Output of a DFT surrogate for possibly hypothetical materials:

- BaAu2GeSe2S2 (C2): ML-r2SCAN and r2SCAN+rVV10 electronic permittivity 6.81
- Ga2B2CO4 (C2/m): ML-DFT-r2SCAN electronic permittivity by r2SCAN 3.55
- amorphous Hf51Te49 oxide: ML-r2SCAN+rVV10 (remark: a learned potential made the glass) formation energy -2.43 eV/atom
- Na(H2Se)(SeH) (C2/m): ML-r2SCAN+rVV10 electron effective mass 0.39 electron masses